Estimates from a network trained on simulations (not simulated directly).

1. orthorhombic CsF₅Pd₂ (space group No. 74): ML-r2SCAN meta-GGA (remark: without LO-TO splitting) top optical phonon 524 cm⁻¹
2. orthorhombic ZnF₂ (zinc fluoride) (space group No. 62): ML-r2SCAN meta-GGA (remark: without LO-TO splitting) top optical phonon 495 cm⁻¹